Output of a DFT surrogate (not simulated directly).

[ML-r²SCAN] CrSbSe2 (space group R-3m): average interband ε₂ between 800 and 2500 nm = 6.8